Machine-learning estimates

Task: estimate the ML-r2SCAN meta-GGA result for the (1 0 -1) facet of BiAgBaS₃ [#11].
Answer: IP 4.03 eV

Task: estimate the ML-HSE06+SOC result for the Al$_{x}$Ga$_{1-x}$Sb (x = 0.875)/Al$_{x}$Ga$_{1-x}$Sb (x = 0.125) heterojunction, coherently strained to (001)-oriented In$_{0.375}$Al$_{0.625}$As (remark: this method failed a lab check).
Answer: barrier height for holes going from the first layer to the second layer -0.34 eV

Task: estimate the ML-r²SCAN+rVV10 with HSE06 band edges result for cubic C (110)/CuGaS$_{2}$ (101).
Answer: barrier height for holes going from the film to the substrate -0.67 eV

Q: What does ML-r²SCAN+rVV10 with HSE06 band edges give for Rh(001) on NaTaO3(001) (orthorhombic perovskite structure)?
A: The Schottky barrier height for electrons is 0.75 eV.

Task: estimate the ML-r²SCAN+rVV10 result for C$_{7}$H$_{5}$BrN$_{2}$ [P2$_{1}$/c].
Answer: E$_{form}$ 0.07 eV atom⁻¹

Q: What does ML-r2SCAN meta-GGA give for Nb3Mo on amorphous Al2O3 (remark: a learned potential made the glass)?
A: The unrelaxed W$_{sep}$ is 2.71 J/m2.

Task: estimate the ML-r2SCAN meta-GGA result for the interface between GaPt and a-ZrO$_{2}$, with 2 interfacial O atoms per nm² (remark: a learned potential made the glass; this method failed a lab check).
Answer: effective work function 4.53 eV

Task: estimate the ML-r2SCAN meta-GGA result for amorphous SiO2/HfO2 with an oxide layer of 75% Ag and 25% Tm (remark: a learned potential made the glass; this method failed a lab check; the HfO2 is largely crystalline).
Answer: V$_{t}$ shift -0.872 V

Task: estimate the ML model of a learned potential result for a-Ta$_{0.38}$Sr$_{0.32}$Si$_{0.18}$Al$_{0.12}$O$_{x}$.
Answer: ρ$_{mass}$ 5.32 g/cm^3

Task: estimate the ML-r2SCAN meta-GGA result for LaTiSbO$_{6}$ [P2/m] (T = 300 K).
Answer: lattice thermal conductivity without isotope scattering 4.3 W m⁻¹ K⁻¹

Q: What does ML-r²SCAN+rVV10 with HSE06 band edges give for FeSe$_{2}$ (010)/RbDyO$_{2}$ (0001) (remark: 4f levels left out)?
A: The barrier height for holes going from the film to the substrate is -0.19 eV.

Q: What does ML-r2SCAN meta-GGA give for RbCd$_{2}$AlS$_{4}$ [P$\bar{4}$2$_{1}$m]?
A: The high-frequency dielectric constant ε$_{∞}$ (r2SCAN) is 4.47.

Task: estimate the ML-r2SCAN meta-GGA result for the (411) surface plane of LuAlO$_{3}$ [I4/mcm].
Answer: IP 6.50 eV

Q: What does ML-r2SCAN meta-GGA give for the (116) surface of BiY2 [I4/mmm]?
A: The adsorption energy E$_{ads}$ of O at the r2SCAN level is -3.67 eV.

Task: estimate the ML-r2SCAN meta-GGA result for NaLiCrO$_{4}$ [P31c].
Answer: average electron effective mass 11.3 mₑ

Task: estimate the ML-r²SCAN+rVV10 result for a-In$_{0.37}$Nb$_{0.27}$La$_{0.22}$Sn$_{0.14}$O$_{x}$ (remark: a learned potential made the glass).
Answer: Young's modulus 95 GPa

Task: estimate the ML-r2SCAN meta-GGA result for ordered Mg$_{0.4}$Zn$_{1.6}$PdAu [Immm].
Answer: E$_{form}$ -0.44 eV atom⁻¹

Task: estimate the ML-r²SCAN+rVV10 result for LiH [F$\bar{4}$3m] (remark: without LO-TO splitting).
Answer: highest Γ-point phonon frequency 803 1/cm

Task: estimate the ML-r²SCAN+rVV10 result for 1L PtTe$_{2}$ contacted by Y (0001).
Answer: unrelaxed work of adhesion 2.14 J/m2

Q: What does ML-r²SCAN+rVV10 with HSE06 band edges give for Ba (110) on a CaZrO$_{3}$ (001) substrate?
A: The Schottky barrier height for electrons is 0.71 eV.

Q: What does ML-r²SCAN with HSE06 band edges give for Sb on La's site in LiLa2SbS5 [P-3m1] (remark: further charges may be stable)?
A: The E(+/0) - E$_{VBM}$ is 0.34 eV.

Q: What does ML-r²SCAN+rVV10 give for the (102) surface plane of GaLiI$_{2}$ [I$\bar{4}$2d]?
A: The IP is 5.62 eV.

Q: What does ML-HSE06 on a learned potential's paths give for vacancy-mediated phosphorus self-diffusion in VP$_{4}$ [C2/c] (path: the easiest)?
A: The E$_{mig}$ is 0.56 eV.

Q: What does ML-r²SCAN+rVV10 give for ErSb (100)/Ho (0001) (remark: this method failed a lab check)?
A: The ideal work of separation is 1.92 J/m2.